Machine-learning estimates, not calculations

Crystal & Space group & Case & Functional & Result \\
\hline
β-Si3N4 & P63/m, no. 176 & Al on the Si site paired with an interstitial vanadium atom & ML-predicted HSE06 hybrid DFT & binding energy of the complex (neutral pair from neutral constituents, energy cost of separating the pair) 3.97 eV \\
monoclinic HfO2 & P21/c & single F atom replacing O paired with the Li_i defect at nearest-neighbour distance & ML-predicted HSE06 & binding energy (attraction positive) for F_O(+1) + Li_i(-1) → F_O–Li_i(0) 0.62 eV \\
zinc-blende GaAs & - & first-neighbour pair formed by a single Cd atom replacing Ga and the Mg-on-Ga substitution & ML-HSE06 & binding energy (positive if they attract) (Cd_Ga(-1) + Mg_Ga(-1) → Cd_Ga–Mg_Ga(-2)) -0.3 eV \\
hexagonal La2O3 & - & C-on-La substitution next to the N_O substitutional defect & ML-estimated HSE06 & energy released by the reaction C_La(+1) + N_O(-1) → C_La–N_O(0) 1.16 eV \\
rhombohedral LaAlO3 & - & Ge on La's site next to S on O's site & ML-HSE06 & binding energy of the +1 complex 1.23 eV \\
Si2N2O & Cmc21 & F on N's site next to interstitial K & estimated HSE06 & binding energy in the neutral charge state 2.36 eV \\
B4 ZnO & - & lithium on the zinc site next to zirconium on the zinc site & surrogate HSE06 & energy lowering upon pairing, Li_Zn(-1) + Zr_Zn(+2) → Li_Zn–Zr_Zn(+1) 1.11 eV \\
alpha-Al2O3 & R-3c & oxygen atom at an interstitial site beside lithium replacing an aluminum atom & surrogate HSE06 & binding energy (positive if they attract) (Li_Al(-2) + O_i(-2) → Li_Al–O_i(-4)) -0.89 eV \\
MgO & Fm-3m & Cl on the O sublattice next to the Zr_Mg substitutional defect & surrogate HSE06 & binding energy (positive if they attract) (Cl_O(+1) + Zr_Mg(+1) → Cl_O–Zr_Mg(+2)) -0.44 eV \\
4H-SiC & - & first-neighbour pair formed by Cu occupying one Si site and the C_i defect & ML-HSE06 & stabilization energy of the pair in Cu_Si(0) + C_i(+2) → Cu_Si–C_i(+2) 2.41 eV \\
HfZrO4 & Pc & substitutional Cd on the Zr site with the Sc_Hf substitutional defect as its nearest neighbour, an ordered alloy & ML-HSE06 & charge-conserving binding energy for Cd_Zr(+1) + Sc_Hf(0) → Cd_Zr–Sc_Hf(+1) 0.73 eV \\
cubic BN & - & nearest-neighbor pair of a Cu_i interstitial and substitutional tantalum on the boron sublattice & surrogate HSE06 & binding energy (positive if they attract) (between neutral defects) 2.22 eV \\
cubic BAs & F-43m & interstitial H next to an extra, interstitial Li atom & estimated HSE06 & fixed-charge binding energy (q = +2) -0.19 eV \\
rutile SnO2 & - & Ge_Sn-C_i pair & ML-HSE06 & binding energy of the +4 complex 0.76 eV \\
hafnon, HfSiO4 & - & B on Hf's site next to Mg on Si's site & ML-predicted HSE06 & binding energy (positive if they attract) (B_Hf(0) + Mg_Si(0) → B_Hf–Mg_Si(0)) 2.09 eV \\
SiGe, ordered as zinc blende (the real alloy is random) & - & V_Si-Li_i pair & estimated HSE06 & fixed-charge binding energy for v_Si(-2) + Li_i(+1) → v_Si–Li_i(-1) 1.28 eV \\
bulk 2H-MoS2 & - & complex of substitutional O on the S sublattice and a C interstitial & ML-HSE06 & pair binding energy for a Fermi level at mid-gap 0.86 eV \\
bixbyite In2O3 & - & Y_In substitutional defect adjacent to the Zn_In substitutional defect & ML-estimated HSE06 & binding energy (positive if they attract) (Y_In(0) + Zn_In(+1) → Y_In–Zn_In(+1)) 0.15 eV \\
wurtzite AlN & P63mc & N_i defect next to a single C atom replacing N & estimated HSE06 & binding energy (positive if they attract) (C_N(+1) + N_i(+3) → C_N–N_i(+4)) 3.15 eV \\
monoclinic ZrO2 & - & Ge at a Zr site paired with substitutional Na on the Zr sublattice & ML-predicted HSE06 & fixed-charge binding energy (q = -5) -0.71 eV \\
bixbyite Y2O3 & - & Mo at a site normally held by Y as a nearest neighbour of a single Fe interstitial & ML-predicted HSE06 & binding energy (attraction positive) for Mo_Y(+2) + Fe_i(+1) → Mo_Y–Fe_i(+3) -0.06 eV \\
β-Ga2O3 & - & Ti on Ga's site next to interstitial Ni & surrogate HSE06 & complex binding energy for total charge +1 0.13 eV \\
zinc-blende InP & F-43m & interstitial chlorine beside the phosphorus vacancy & surrogate HSE06 & binding energy (attraction positive) for v_P(+1) + Cl_i(-1) → v_P–Cl_i(0) 1.64 eV \\
fluorite CaF2 & - & substitutional O on the F site with the Cr_i defect as its nearest neighbour & ML-HSE06 & neutral binding energy 3.31 eV \\